formula	space group	functional	electronic dielectric constant
H5O3Pb	No. 127	ML-DFT-HSE06	3.32